## Y₂(CO₃)₃ in I2₁3, No. 199, manganese on the yttrium site
ML-r2SCAN with HSE06 band edges results
remark: further charges may be stable
trap level E<sub>t</sub> − E<sub>v</sub> (-/0): 3.1 eV

## C<sub>12</sub>H<sub>11</sub>ClO in Cc, #9
ML-r2SCAN+rVV10 results
G: 4.9 GPa

## Cd<sub>0.9375</sub>Mg<sub>0.0625</sub>S<sub>0.5</sub>Se<sub>0.5</sub>/Hg<sub>0.25</sub>Mg<sub>0.75</sub>S<sub>0.625</sub>Te<sub>0.375</sub> heterostructure, coherently strained to (001)-oriented MgSe<sub>0.8125</sub>Te<sub>0.1875</sub>
ML-HSE06 + SOC results
remark: this method failed a lab check
CBO (Hg<sub>0.25</sub>Mg<sub>0.75</sub>S<sub>0.625</sub>Te<sub>0.375</sub> relative to Cd<sub>0.9375</sub>Mg<sub>0.0625</sub>S<sub>0.5</sub>Se<sub>0.5</sub>): 0.4 eV

## GaAs/CdS<sub>1−x</sub>Se<sub>x</sub> (x = 0.1875) heterostructure, coherently strained to (110)-oriented MgS<sub>0.8125</sub>Se<sub>0.1875</sub>
ML-HSE06 + SOC results
remark: this method failed a lab check
CBO (CdS<sub>0.8125</sub>Se<sub>0.1875</sub> relative to GaAs): -0.4 eV

## rhombohedral W3NbTiCs9O18 in R3
ML-r2SCANh results
total (electronic + ionic) dielectric constant: 8

## CdBeSn<sub>2</sub>As<sub>4</sub> in I-4, #82, Si atom occupying an As lattice site (SiAs)
ML-hybrid DFT (HSE06) results
remark: further charges may be stable
trap level E<sub>t</sub> − E<sub>v</sub> (-/0): 0.1 eV

## Y2PdInO6 in P21/c, In and Pd on each other's sites, charge: 0
ML-DFT (r2SCAN) results
formation energy of a pair of neighbouring anti-site defects: -0.3 eV

## Ba2BBi2 in Ibam
ML-r2SCAN+rVV10 results
estimated band-gap energy: 0.0 eV

## Au(111)/BaTi<sub>2</sub>O<sub>5</sub>(001) interface
ML-r2SCAN+rVV10 with HSE06 band edges results
remark: this method failed a lab check
electron injection barrier: 2.3 eV

## Ge<sub>10</sub>H<sub>24</sub>Se<sub>2</sub>BiO<sub>6</sub> in C2, #5
ML-r2SCAN+rVV10 results
effective mass of electrons: 2.0 m_0

## Pr<sub>4</sub>Ni<sub>3</sub>O<sub>10</sub> in Cmce, #64, interchange of one Pr atom and one Ni atom, charge: 0
ML-r2SCAN+U results
formation energy of a pair of neighbouring anti-site defects: 4.4 eV

## KLu<sub>5</sub>S<sub>8</sub> in R-3m, #166, Mg atom occupying a Lu lattice site (MgLu)
ML-r2SCAN with HSE06 band edges results
remark: further charges may be stable
trap level E<sub>t</sub> − E<sub>v</sub> (-/0): 0.5 eV

## C<sub>14</sub>H<sub>14</sub>BrFO in P1, #1
ML-r2SCAN+rVV10 results
effective mass of electrons: 6 m_0

## sillenite bismuth silicon oxide, Br atom occupying an O lattice site (BrO), at the chemical potential limit most favorable to the defect
ML-r2SCAN with HSE06 band edges results
remark: further charges may be stable
ΔH<sub>f</sub> (E<sub>F</sub> = E<sub>VBM</sub> + E<sub>g</sub>/2): 1.3 eV

## Ba<sub>3</sub>Mg(C<sub>2</sub>O<sub>4</sub>)<sub>4</sub> in P1, #1
ML-DFT (r2SCAN) results
effective mass of a hole (m*<sub>h</sub>): 8 m_0

## LiTh<sub>2</sub>N<sub>3</sub> in Immm, #71, neutral vacancy on the N sublattice (VN), N-rich
ML-DFT (r2SCAN) results
E<sub>f</sub>: 2.8 eV

## CaZr<sub>x</sub>Sn<sub>1−x</sub>O<sub>3</sub> (x = 0.25)/SrSnO<sub>3</sub> heterostructure, coherently strained to (001)-oriented SrHf<sub>0.5</sub>Ti<sub>0.5</sub>O<sub>3</sub>
an ML model of a dielectric-dependent hybrid + SOC results
remark: this method failed a lab check
CBO (SrSnO<sub>3</sub> relative to CaZr<sub>0.25</sub>Sn<sub>0.75</sub>O<sub>3</sub>): -1.2 eV

## orthorhombic ZnY2B2O7 in Pba2, orthorhombic
ML-DFT (r2SCAN) results
remark: without LO-TO splitting
highest optical phonon frequency at Γ: 1277 1/cm

## Nb<sub>5</sub>Se<sub>4</sub>(110)/Ba<sub>3</sub>P<sub>4</sub>(010) interface
ML-r2SCAN+rVV10 with HSE06 band edges results
remark: this method failed a lab check
electron injection barrier: 0.5 eV

## Mg<sub>2</sub>Ta<sub>9</sub>RuPt in Fm-3m, #225
ML-DFT (r2SCAN) results
remark: without LO-TO splitting
highest optical phonon frequency at Γ: 271 1/cm

## Os(0001) in contact with Ta<sub>2</sub>O<sub>5</sub>(100)
ML-r2SCAN+rVV10 with HSE06 band edges results
electron injection barrier: 1.3 eV

## NaPdS2 in Cmcm, at 300 K
ML-r2SCAN+rVV10 results
k<sub>L</sub> (no isotope scattering): 1.8 W/m·K

## Rh(001) in contact with Zr-terminated Zr<sub>2</sub>SnC(0001)
ML-r2SCAN+rVV10 results
remark: this method failed a lab check
work of separation W<sub>sep</sub>: 5.8 J m⁻²

## a-Au<sub>30</sub>Ge<sub>18</sub>Sb<sub>24</sub>Se<sub>28</sub>
ML-hybrid DFT (HSE06) results
remark: a learned potential made the glass
estimated electronic band gap ignoring tail states: 1.8 eV

## Hg<sub>0.125</sub>Cd<sub>0.6875</sub>Mg<sub>0.1875</sub>Te/Zn<sub>0.125</sub>Cd<sub>0.25</sub>Mg<sub>0.625</sub>Te heterostructure, coherently strained to (001)-oriented CdTe
ML-HSE06 + SOC results
remark: this method failed a lab check
CBO (Zn<sub>0.125</sub>Cd<sub>0.25</sub>Mg<sub>0.625</sub>Te relative to Hg<sub>0.125</sub>Cd<sub>0.6875</sub>Mg<sub>0.1875</sub>Te): 0.6 eV

## Ba<sub>3</sub>Fe<sub>9</sub>Br<sub>2</sub>O<sub>12</sub> in Cmcm, #63
ML-r2SCAN+U results
bulk modulus B: 93 GPa

## Ta dissolved in Pd at 700 K
ML-DFT (r2SCAN) results
GB segregation free energy: 0.0 eV

## Hf<sub>6</sub>MnMoC<sub>8</sub> in P-3, #147
ML-DFT (r2SCAN) results
bulk modulus B: 246 GPa

## amorphous 60Ta<sub>2</sub>O<sub>5</sub>·37Y<sub>2</sub>O<sub>3</sub>·3Lu<sub>2</sub>O<sub>3</sub>
ML-r2SCAN with HSE06's shift results
remark: a learned potential made the glass; this method failed a lab check
estimated band gap energy by the Tauc method: 4.9 eV

## K<sub>2</sub>ZnGeTe<sub>4</sub> in I-42m, #121, (110) slab
ML-r2SCAN+rVV10 results
E<sub>vac</sub> − E<sub>VBM</sub>: 3.3 eV

## Li<sub>4</sub>Dy<sub>2</sub>W<sub>2</sub>SO<sub>14</sub> in P-4m2, #115
ML-DFT (r2SCAN) results
electronic dielectric constant: 3.4

## Sr4TaVO8 in Cmmm
ML-r2SCAN+U results
enthalpy of formation: -3.2 eV per atom